Surrogate-model predictions

Compound, Method, Remark, Ideal work of separation [J/m2]
Pm-3m TbZn(110) grown on P63/mcm Y5Si3(10-10), estimated r²SCAN+rVV10, -, 2.4
P63/mmc Re(10-11) on I4/mcm W5Si3(100), estimated r²SCAN+rVV10, -, 3.8
P63/mmc Ru(0001) grown on R-3m BaTiF6(11-20), estimated r²SCAN+rVV10, this method failed a lab check: work of separation, 0.5
P6/mmm TaB2(10-11) grown on P63mc MgTe(10-10), estimated r²SCAN+rVV10, this method failed a lab check: work of separation, 0.8
Cmcm Pd3Te2(010) grown on P4mm BaTiO3(100), estimated r²SCAN+rVV10, this method failed a lab check: work of separation, 1
P63/mmc Ti3Al(0001) grown on P4/mmm TiAl(001), estimated r²SCAN+rVV10, -, 4.4
R-3m PtCoO2(01-12) grown on R-3m KSmS2(10-11), estimated r²SCAN+rVV10, this method failed a lab check: work of separation, 0.8
Fm-3m ThGe(100) on I-42m Cu2CdSnS4(001), estimated r²SCAN+rVV10, this method failed a lab check: work of separation, 1.2
P63/mmc Ti3AlC2(0001) grown on Pm-3m TlCl(100), estimated r²SCAN+rVV10, this method failed a lab check: work of separation, 1
P4/nmm TaMoN(001) on C2/m TiO(20-1), estimated r²SCAN+rVV10, -, 2.8
Y(0001) deposited on Al-terminated 312 MAX-structured Ti3AlC2(0001), estimated r²SCAN+rVV10, "this method has passed no lab check, and failed one on pairs that react", 3
Pm-3m PdCu3(100) on Cmc21 Ca3Ti2O7(100), estimated r²SCAN+rVV10, this method failed a lab check: work of separation, 1.1
Im-3m K(100) on Pm-3m LuMg(100), estimated r²SCAN+rVV10, -, 0.6
P-3m1 Sc2C(0001) grown on Imma BaAg2(011), estimated r²SCAN+rVV10, -, 1.5
I4/mmm La2O2Te(103) grown on Immm Na2PtO2(001), estimated r²SCAN+rVV10, -, 1
P6/mmm YCu5(11-21) grown on Pm-3n V3Ge(110), estimated r²SCAN+rVV10, -, 3.7